compound & symmetry & system & functional & remark & result \\
\hline
YSnSi₃ & P6₃/mmc & - & ML-DFT-r2SCAN & - & imaginary permittivity ε″ at 633 nm 29 \\
Ca4Mg5Ni4Pd6 & Cmme & - & ML-DFT-r2SCAN & - & root mean square (RMS) electron velocity on the Fermi surface 3.8 ×10⁵ m/s \\
Ti₄PdZn₅ & P4/mmm & - & ML-DFT-r2SCAN & - & 450 nm reflectance 50 % \\
Sc6TeO12 & R-3 & interstitial O & ML-r2SCAN with HSE06 band edges & further charges may be stable & trap depth Ec − Et (+1/0) 4.2 eV \\
Sr₈LiMg₃W₄ & Imm2 & - & ML-r2SCAN+rVV10 & - & 13 component of the elastic stiffness tensor in Voigt notation 15 GPa \\
B2O3 & Pbca & - & ML-DFT-r2SCAN & - & band center of the strongest IR absorption 1189 cm⁻¹ \\
Hf₅Sb₂ & Ibam & - & ML-DFT-r2SCAN & - & cohesive energy per atom with spin-orbit coupling (SOC) 5.4 eV per atom \\
TbO(NO₃) & Aem2 & - & ML-r2SCAN+rVV10 and r2SCAN & - & frequency of the highest polar LO mode 1705 cm⁻¹ \\